Rough figures, taken from calculations and perturbed at random

Calculations on Hf hopping between interstitial positions in tetragonal InGaAs2 (P-4m2) (ordered zinc-blende, charge state +2) with approximate r²SCAN yield a migration barrier (within the (0 0 1) plane) of 1.07 eV.
Calculations on Ru hopping between interstitial positions in cubic Ge (Fd-3m) (diamond-cubic, charge state 0, unpaired electrons: 2) with approximate r²SCAN yield a migration barrier (in all three dimensions) of 0.7 eV.